Machine-learning estimates, not calculations

rutile SnO2, S_O-B_Sn
functional: ML-estimated HSE06
binding energy (positive if they attract) (Fermi level at mid-gap): 2.58 eV

monoclinic HfO2, Li_i-Be_i
functional: ML-predicted HSE06
binding energy (positive if they attract) (Fermi level at the conduction band's bottom): 0.45 eV

CuAu-I ordered In0.5Ga0.5As (#115), Zn_Ga-Mg_Ga, atomically ordered alloy
functional: ML-predicted HSE06
binding energy (positive if they attract) (Fermi level at the valence band's top): -0.06 eV

alpha-quartz SiO2 (P3221), S on O's site next to interstitial F
functional: surrogate HSE06
binding energy (positive if they attract) (S_O(+1) + F_i(0) → S_O–F_i(+1)): 3.21 eV